Calculated results with some random noise added

formula	symmetry	case	method	remark	result
monoclinic ZrO2	-	Cl atom occupying an O site paired with a V_O vacancy	approximate HSE06	-	binding energy for Cl_O(+1) + v_O(0) → Cl_O–v_O(+1) 0.02 eV
argutite (GeO2)	-	vacancy on the Ge site	approximate HSE06	v_Ge(-4) may not be converged; v_Ge can rearrange into a lower defect	ε(-3/-4) − E_V 1.76 eV
β-Ga2O3	C2/m	Li on Ga's site next to interstitial Li	approximate HSE06	the host may rearrange around Li_Ga–Li_i(+2)	binding energy when E_F lies at the host's own trapped hole's level 0.35 eV
α-quartz SiO2	-	complex of a tin atom occupying a silicon site and a vacant silicon site	approximate HSE06	Sn_Si–v_Si(-4) may not be converged; Sn_Si–v_Si can rearrange into a lower defect; v_Si(-4) may not be converged	binding energy (positive if they attract) (Sn_Si(0) + v_Si(-4) → Sn_Si–v_Si(-4)) 1.73 eV
wurtzite GaN	-	C at a site normally held by Ga and an extra H atom between lattice sites side by side	approximate HSE06	-	complex binding energy for total charge +2 1.6 eV
4H-SiC	-	complex of Mg on the Si site and interstitial O	approximate HSE06	-	association energy for Mg_Si(-1) + O_i(0) → Mg_Si–O_i(-1) 1.83 eV
wurtzite ZnO	P63mc	nearest-neighbour pair of Ga at a site normally held by Zn and Mg at a site normally held by Zn	approximate HSE06	-	neutral complex dissociation energy 0.45 eV
monoclinic HfO2	-	single Ba atom replacing Hf as a nearest neighbour of substitutional Y on the Hf site	approximate HSE06	Ba_Hf–Y_Hf(-1) has rearranged away from the named sites; the host may rearrange around Ba_Hf–Y_Hf(-1)	-1/-3 level below the conduction band minimum 4.12 eV
β-Si3N4	-	N vacancy	approximate HSE06	-	transition level above valence band (-2/-3) 6.15 eV
zinc-blende BAs	-	complex of substitutional Be on the B sublattice and C replacing an As atom	approximate HSE06	-	-1/-2 level, VBM-referenced 0.36 eV
ZrSiO4	-	Cu interstitial, q = +1, zircon-type	approximate r2SCAN	-	kinetic barrier to long-range diffusion (along [0 0 1]) 0.09 eV
zinc-blende GaAs	-	Cu on Ga's site	approximate HSE06	-	transition level above valence band (0/-1) 0.26 eV
zinc-blende ZnTe	-	vanadium interstitial migration, neutral charge state, unpaired electrons: 3	approximate r2SCAN meta-GGA	The search reached its limit of time before it had tried every likely hop, so a lower path is likelier than usual; In r2SCAN, at the highest saddle, a mostly filled level lies 0.31 eV above the host's conduction edge, so with that method's gap the defect may not hold this charge there; If the spin changes on the way, to 5 unpaired electrons, the barrier in r2SCAN could be as low as 0.73 eV; If the spin changes on the way, to 5 unpaired electrons, the barrier in HSE06 could be as low as 0.82 eV	migration barrier for 3D diffusion 0.66 eV
CuAu-type InGaAs2	-	C on As's site next to C on As's site, an ordered alloy	approximate HSE06	the host may rearrange around C_As–C_As(0)	neutral-state association energy 0.79 eV
rock-salt MgO	-	vacancy of Mg next to a vacancy of O	approximate HSE06	-	ε(+1/0) − E_V 0.74 eV
α-Al2O3	-	fluorine atom occupying an oxygen site paired with a missing aluminum atom	approximate HSE06	-	position of the -1/-2 level above the VBM 1.37 eV
crystalline InGaZnO4, with Ga and Zn ordered in rows	-	empty O lattice site and the N_O substitutional defect on neighbouring sites	approximate HSE06	-	binding energy of the -1 complex 0.26 eV
ZnS	F-43m	-3 state of Cu(Zn) diffusing via V(Zn), zinc-blende	approximate HSE06	The guest and the vacancy have formal charges of one sign, so they may repel, and be kept together only by the definition	energy barrier for diffusion (excluding formation) (in all three dimensions) 1.31 eV
bulk 2H-WS2	-	nearest-neighbor pair of oxygen replacing a sulfur atom and a N_S substitution	approximate HSE06	N_S–O_S(0) has its parts in two layers	binding energy (positive if they attract) (N_S(0) + O_S(0) → N_S–O_S(0)) -0.13 eV
orthorhombic Si2N2O	-	Al on Si's site next to Al on Si's site	approximate HSE06	-	binding energy (positive if they attract) (Fermi level at the valence band's top) 0.17 eV
hafnon, HfSiO4	-	nearest-neighbor pair of Si substituting for Hf and N substituting for O	approximate HSE06	-	binding energy of the pair in charge state +3 3.99 eV
silicon	-	extra, interstitial hydrogen atom beside selenium replacing a silicon atom	approximate HSE06	-	binding energy (positive if they attract) (Se_Si(0) + H_i(+1) → Se_Si–H_i(+1)) 1.61 eV
La2O3	P-3m1	S migration by the vacancy mechanism, hexagonal, on O's site, paired with a vacancy of O, charge +2	approximate HSE06	-	migration barrier (within the (0 0 1) plane) 1.48 eV
bixbyite In2O3	Ia-3	Al on In's site next to Mo on In's site	approximate HSE06	-	E(+3/+2) − E_VBM 1.24 eV
bixbyite Y2O3	-	interstitial O atom paired with an extra O atom between lattice sites at nearest-neighbour distance	approximate HSE06	-	binding energy (positive if they attract) (O_i(+1) + O_i(+1) → O_i–O_i(+2)) -0.14 eV
bulk 2H-MoS2	-	interstitial Zn atoms [0]	approximate HSE06	-	migration barrier (within the (0 0 1) plane) 0.99 eV
bulk hexagonal BN	-	Mg on B's site next to a vacancy of B	approximate HSE06	Mg_B–v_B(-1) has rearranged away from the named sites; Mg_B–v_B(-2) may not be converged; Mg_B–v_B can rearrange into a lower defect	ε(-1/-2) − E_V 2.89 eV
HfZrO4	Pc	Al atom occupying a Hf site paired with a H interstitial, an ordered alloy	approximate HSE06	-	stabilization energy of the pair in Al_Hf(-1) + H_i(+1) → Al_Hf–H_i(0) 0.8 eV
wurtzite AlN	-	nearest-neighbor pair of substitutional S on the N sublattice and Ge at an Al site	approximate HSE06	-	charge-conserving binding energy for Ge_Al(-1) + S_N(+1) → Ge_Al–S_N(0) 1.08 eV
cubic AlAs	-	Te on As's site next to a vacancy of Al	approximate HSE06	v_Al(+1) can rearrange into a lower defect; v_Al can rearrange into a lower defect	binding energy (positive if they attract) (Fermi level at the valence band's top) 0.45 eV
zinc-blende GaP	F-43m	Zn on Ga's site next to a vacancy of Ga	approximate HSE06	Zn_Ga–v_Ga(0) can rearrange into a lower defect; the host may rearrange around Zn_Ga–v_Ga(0); Zn_Ga–v_Ga(-1) can rearrange into a lower defect; the host may rearrange around Zn_Ga–v_Ga(-1); Zn_Ga–v_Ga can rearrange into a lower defect	E(0/-1) − E_VBM 0.84 eV
2H-WSe2	P63/mmc	nearest-neighbor pair of interstitial H and a Ta_W substitution	approximate HSE06	-	binding energy for Ta_W(-1) + H_i(+1) → Ta_W–H_i(0) 0.67 eV